Neural-network predictions (not calculations).

[ML-r2SCAN meta-GGA] GdOSe (space group Cmce): high-frequency dielectric constant ε∞ (r2SCAN) = 7.10
[ML-r2SCAN with HSE06 band edges] InGaP2(001) with a LaB6 overlayer (remark: this method failed a lab check): Schottky barrier to the conduction band = 0.62 eV
[ML-r2SCAN meta-GGA] CuFe6Si (space group P-6m2), (10-11) surface: electron work function = 4.21 eV
[ML-r2SCAN meta-GGA] Th3Pd3Te4 (space group I-43d), (110) surface: surface energy σ = 0.87 J/m^2